According to ML-r2SCAN+rVV10, the 1L-ZrSe2/Ir(110) interface has a unrelaxed work of separation of 1.85 J/m².
At the ML-r2SCAN+rVV10 with HSE06 band edges level, the tetragonal Nb3B2(100)/cubic ZrO2(111) interface (remark: this method failed a lab check) shows an electron barrier of 1.11 eV.
At the ML-DFT (r2SCAN) level, LiSnTe2 in Pa-3, cubic shows a plasma frequency of 2.40 eV.
According to ML-DFT (r2SCAN), Nb2Cu3Ir6 in R3m has a formation energy of -0.32 eV/atom.
At the ML-DFT (r2SCAN) level, amorphous Mo47Ta21Si32 (remark: a learned potential made the glass; the modulus is about 15% above a fully relaxed glass's) shows a Young's modulus of 203 GPa.
According to ML-r2SCAN+rVV10 with HSE06 band edges, Re(0001) on BiOCl(001) (matlockite structure) has an electron barrier of -0.06 eV.
According to ML-r2SCAN, quasi-harmonic to first order, YMgCo2Ni2 in Imm2, orthorhombic has a mean linear thermal expansion at 300 K by r2SCAN of 12.0 10⁻⁶/K.
According to ML-r2SCAN+U and HSE06, AgWO4 in P-1, triclinic has a static dielectric constant of 16.6.
According to ML-hybrid DFT (HSE06), SrRh2GeSn in I4mm, tetragonal has a predicted band gap of 0.00 eV.
At the ML-DFT (r2SCAN) level, the (010) surface of Ag3AsS4 in Pmn21 (from the bulk band edges) shows an ionization potential of 5.77 eV.
According to ML-r2SCAN+rVV10, F-43m BN(100) on P-4m2 Ga2AsP(001) [zincblende (100)] (remark: this method failed a lab check) has a work of separation of 1.86 J/m².
At the ML-r2SCAN+rVV10 level, amorphous Ta80Hf15Si5 oxide (remark: a learned potential made the glass) shows a Young's modulus of 95 GPa.
At the ML-r2SCAN+rVV10 level, Tl2WO4 in P3m1, trigonal shows a predicted band gap of 3.57 eV.
At the ML-r2SCAN+rVV10 with HSE06 band edges level, the rhombohedral KLaTe2(10-14)/cubic CuI(100) heterointerface, fit 2 shows a valence offset (film less substrate) of -0.41 eV.
According to ML-r2SCAN+rVV10, amorphous Sc2O3-doped SiO2 (19.8 mol% Sc2O3) (remark: a learned potential made the glass) has a Young's modulus of 76 GPa.
At the ML-r2SCAN+rVV10 level, GeOCl2 in Pca21, orthorhombic shows an electron effective mass of 0.66 m_e.
According to ML-r2SCAN+rVV10, B2 TbMg(100) on cubic PbTe(110) (remark: this method failed a lab check) has a work of separation of 2.14 J/m².
According to ML-r2SCAN+rVV10, amorphous Sn58Al36In6 oxide (remark: a learned potential made the glass) has a density of 5.68 g/cm³.
At the ML-DFT (r2SCAN) level, Mn3Sn20Rh2Au15(100) in Im-3m, cubic shows a work function of 4.46 eV.
At the ML-DFT (r2SCAN) level, Cs2NaAu3(CN)6 in P63/mmc, hexagonal shows a static dielectric constant of 5.15.
According to ML-DFT (r2SCAN), HfTi2Si2(310) in P4/mbm, tetragonal has a work function of 4.00 eV.
According to ML-DFT (r2SCAN), a neutral oxygen vacancy (Vac_{O}) in DyVO4 in P21212, orthorhombic (oxygen chemical potential at its upper limit) has a formation energy of 5.01 eV.
According to ML-r2SCAN+U, CoBiF5 in C2/m has a predicted band gap of 3.95 eV.
According to ML-r2SCAN+U, Sr2AmMoO6 in C2/m has a bulk modulus of 140 GPa.
At the ML-DFT-PBEsol level, Zr3Ge2(111) in P4/mbm, tetragonal shows a work function of 4.11 eV.
At the ML-DFT (r2SCAN) level, LiZn3Mg(110) in Cmcm, orthorhombic shows a surface energy of 0.87 J/m2.
At the ML-DFT (r2SCAN) level, Na2Mo2O7 in Fd-3m, cubic shows a bulk modulus of 113 GPa.
According to ML-DFT (r2SCAN), Y5Ir4Ge10 in C2/c, monoclinic has a resistivity at 300 K of 109 μΩ cm.
According to ML-r2SCAN+rVV10 with HSE06 band edges, the rhombohedral ZrCl2(0001)/rhombohedral TlBiTe2(0001) heterointerface has a valence offset (film less substrate) of -0.23 eV.
According to ML-DFT (r2SCAN), KZr3O2N2 in P63mc has a shear modulus of 95 GPa.
According to ML-hybrid DFT (HSE06), Lu4GaCo2AgO11 in Pnc2 has a predicted band gap of 2.75 eV.
At the ML-DFT (r2SCAN) level, paraelectric hexagonal YGaO3 shows a hole mass of 1.75 m_e.